Surrogate-model predictions

The lutetium–aluminum complex (LuHf–AlHf) in baddeleyite-type hafnium oxide was studied in ML-HSE06 (remark: shallow levels aren't counted), where its transition level below conduction band (0/-2) equals 4.26 eV.